Machine-learning estimates, not calculations

Compound; Theory; Work of separation [J/m²]
Pmc21 InGaN2 (010) [wurtzite (10-10)] with a P-1 HfZrO4 (101) [baddeleyite (-101)] overlayer; ML-predicted r2SCAN+rVV10; 2.1